Estimated by a model fitted to DFT

{"formula": "low quartz (SiO2)", "case": "substitutional hafnium on the silicon sublattice paired with scandium substituting for silicon", "xc": "ML-estimated HSE06", "binding energy (Fermi level at the valence band's top) [eV]": 0.67}